# Learned estimates of DFT results for real and hypothetical materials (not calculations)

| Formula | Functional | Remark | Estimated optical band gap (Tauc) [eV] |
|---|---|---|---|
| amorphous Co57Al35Ti8 oxide | ML-r2SCAN with HSE06's shift | a learned potential made the glass; this method failed a lab check | 3.97 |